Output of a DFT surrogate for known or invented materials (not first-principles results)

Q: What does ML-r2SCAN+rVV10 give for HgH10C6O2 in P21/c, No. 14?
A: The energy of formation is -0.3 eV/atom.

Task: estimate the ML-r2SCAN+rVV10 with HSE06 band edges result for Cmc21 Si2N2O(110) on P21 Te2O5(10-1), fit 3.
Answer: valence offset (film less substrate) 0.6 eV

Q: What does ML-r2SCAN+rVV10 give for O6 Se5 Te9 Zn20 in P1, No. 1?
A: The shear modulus is 27 GPa.

Q: What does ML-HSE06 hybrid DFT give for Ba1 Mn1 Nb2 O8 in C2/m, No. 12?
A: The estimated band gap is 3.8 eV.

Q: What does ML-r2SCAN with HSE06's shift give for melt-quenched amorphous Si–Al–O–N (28.2 at.% Si, 11 at.% Al, 37.1 at.% O and 23.7 at.% N) (remark: a learned potential made the glass; this method failed a lab check)?
A: The estimated Tauc gap is 5.4 eV.

Task: estimate the ML model of a dielectric-dependent hybrid + SOC result for the Pb0.5Sr0.5ZrO3–PbZrO3 heterointerface, coherently strained to (001)-oriented LaGaO3 (remark: this method failed a lab check).
Answer: hole barrier from the first layer into the second 0.1 eV

Task: estimate the ML-r2SCAN+U result for Cr15 O48 Ra16 W1 in P-1, No. 2.
Answer: bulk modulus 111 GPa

Task: estimate the ML-r2SCAN+rVV10 result for Tb2(N3H2O6)3·6H2O in R32, No. 155 (remark: without LO-TO splitting).
Answer: top optical phonon 3699 cm-1

Q: What does ML-r2SCAN meta-GGA give for a neutral Zn vacancy in HfCu2Zn3 in P63/mmc (Zn-rich)?
A: The defect formation energy is 1.3 eV.

Task: estimate the ML-r2SCAN+rVV10 on a learned potential's paths result for Ag migration by the vacancy mechanism in C4H12AgPSe5 in Cc (charge: 1, path: the easiest).
Answer: migration barrier 0.4 eV

Q: What does ML-r2SCAN meta-GGA give for Ag2 Ge1 S2 Se2 Sr1 in C2, No. 5?
A: The electronic permittivity is 6.7.

Q: What does ML-DFT (PBEsol) give for Ba2 Cu1 S5 Ta1 in Cmc21, No. 36?
A: The shear modulus is 24 GPa.

Task: estimate the ML-r2SCAN meta-GGA result for O4 Rb6 Zn1 in P63mc, No. 186.
Answer: hole mass 9 m_e

Task: estimate the ML-r2SCAN+rVV10 with HSE06 band edges result for the AgMg (110)/Si2N2O (010) interface.
Answer: electron barrier 3.7 eV

Task: estimate the ML-r2SCAN+rVV10 result for ordered Cs0.5K0.5YTe4 in Pca21, No. 29.
Answer: energy of formation -1.1 eV/atom

Task: estimate the ML-r2SCAN+rVV10 result for Cl1 Cs1 F2 Tl2 in P21/m, No. 11.
Answer: mean electron mass 0.7 m_e

Q: What does ML-r2SCAN meta-GGA give for HoAu3Al7 in R-3c?
A: The plasma frequency is 3.5 eV.

Task: estimate the ML-r2SCAN meta-GGA result for Hf2 N1 Sc3 in R-3m, No. 166.
Answer: phonon-limited resistivity at 300 K 81 μΩ cm

Q: What does ML-DFT (PBEsol) give for a (10-12)-oriented Ge4 Sr5 Zr5 surface in P-3m1, No. 164?
A: The work function is 2.9 eV.

Q: What does ML-r2SCAN meta-GGA give for a Ru3Ca electrode on amorphous HfO2, interfacial oxygen 7 nm⁻² (remark: a learned potential made the glass; this method failed a lab check)?
A: The effective work function is 3.8 eV.

Q: What does ML-r2SCAN with HSE06 band edges give for TaIr in contact with GaP (001) (remark: this method failed a lab check)?
A: The electron barrier is 1.0 eV.

Task: estimate the ML-r2SCAN meta-GGA result for Ba1 Cd1 Li2 Sb2 in Pmc21, No. 26.
Answer: hole mass 0.3 m_e

Q: What does ML-r2SCAN+rVV10 and HSE06 give for As2 Cs2 Ni1 S6 in P1, No. 1?
A: The electronic permittivity is 4.5.

Q: What does ML-r2SCAN meta-GGA give for aluminum tantalate in Cmmm, No. 65?
A: The static permittivity is 36.

Task: estimate the ML-r2SCAN+rVV10 with HSE06 band edges result for Se on the Mo site in molybdenum sulfide selenide in P-6m2, No. 187 (under the most favorable growth conditions for the defect) (remark: further charges may be stable).
Answer: formation energy with Fermi level in mid gap 3.6 eV

Task: estimate the ML-r2SCAN+rVV10 with HSE06 band edges result for Fm-3m BaO(100) on F-43m BP(110).
Answer: valence offset (film less substrate) 0.5 eV

Q: What does ML-RPBE give for a (001)-oriented Co6 Ge1 Ir1 surface in P4/mmm, No. 123?
A: The adsorption energy of H by RPBE is -0.3 eV.

Task: estimate the ML-r2SCAN meta-GGA result for a dilute Br dopant in A15 tungsten.
Answer: heat of solution from its element 3.6 eV

Task: estimate the ML-r2SCAN+rVV10 result for Cd2 Cl9 Cs3 Mg1 in P-3m1, No. 164.
Answer: hole mass 1.5 m_e

Task: estimate the ML-r2SCAN meta-GGA result for a (102)-oriented C4 Ca1 La2 surface in P4/mbm, No. 127.
Answer: work function 2.4 eV

Q: What does ML-DD-RSH-CAM give for Te on F's site in Rb3ScF6 in P21/c (remark: further charges may be stable)?
A: The transition level above valence band (+1/0) is 6.4 eV.

Task: estimate the ML-DFT (PBEsol) result for Mo1 Ni1 Sb1 in F-43m, No. 216.
Answer: phonon-limited resistivity at 300 K 81 μΩ cm